Cd on amorphous ZrO2
functional: ML-DFT-r2SCAN
remark: a learned potential made the glass; this method failed a lab check
eWF: 3.9 eV